ML estimates for possibly hypothetical materials.

When MgSiTeO6 (space group P312) is calculated with ML-DFT (r2SCAN), the m*_pol (electron) is 0.67 m0.
When La5Sn2N2 (space group P4_2/mmc) is calculated with ML-DFT (r2SCAN), the ε_2^inter(0.5 eV) is 15.3.